Predictions of a model fitted to DFT (not first-principles results):

We ran ML-r²SCAN on NbW3Mo8 intermetallic in Cmmm and found that its K_0 is 278 GPa.

When a (110) slab of NbPd3 intermetallic in Pm-3m is calculated with ML-r²SCAN, the surface energy per unit area is 1.77 J m⁻².

We ran ML-r²SCAN with HSE06 band edges on CdZnTe2(110) covered by HfH2 (remark: this method failed a lab check) and found that its electron injection barrier is 0.38 eV.

When the interface of InP with InP0.3125As0.6875 on a (001) In0.75Al0.25As substrate is calculated with ML-HSE06+SOC (remark: this method failed a lab check), the ΔE_c (InAs0.6875P0.3125 relative to InP) is -0.32 eV.

We ran ML-r²SCAN+rVV10 on the Ag_Al + Al_Ag antisite pair in AgAl3P2Se2 in P-4m2 (charge: 0) and found that its energy required to interchange two atoms on nearby lattice sites is 1.34 eV.

We ran ML-r²SCAN+rVV10 on Ba2AuBi5 intermetallic in I4mm and found that its elastic shear modulus is 10.5 GPa.

We ran ML-r²SCAN on Sm2O2(CO3) in C2/c and found that its static dielectric constant ε_0 is 12.7.

We ran ML-HSE on amorphous (SiO$_{2}$)$_{0.796}$(MgO)$_{0.184}$(La$_{2}$O$_{3}$)$_{0.02}$ (remark: a learned potential made the glass) and found that its predicted energy gap including band tails is 5.66 eV.

We ran ML-r²SCAN on the (100) surface of Th2Zr5B3C6 in Pbca and found that its workfunction is 3.24 eV.

When a (11-1) slab of Ba9O8(O2) in P21/c is calculated with ML-r²SCAN+U+rVV10, the ionisation energy is 3.07 eV.

We ran ML-r²SCAN+rVV10 on the FeCl3 bilayer (remark: this method failed a lab check) and found that its ideal work of separation is 0.192 J m⁻².

When Mn4Co4Ir3Pd18Ru in C2 is calculated with ML-r²SCAN, the plasma frequency is 3.19 eV.